Surrogate-model predictions for materials that may not exist.

According to ML-DFT (r2SCAN), Al3Ru2Y in Cmcm, orthorhombic has a reflectivity for light of wavelength 650 nm of 60 %.

According to ML-r2SCAN+rVV10, SrZnSnPdSe4 in Pm has a reflectivity for light of wavelength 650 nm of 31 %.

According to ML-DFT (r2SCAN), Sc2InAlC in P4/mmm has a reflectivity for light of wavelength 650 nm of 52 %.

At the ML-DFT (r2SCAN) level, Zr7Sc6Sb7Pd28Rh5 in P1, triclinic shows a reflectivity for light of wavelength 650 nm of 52 %.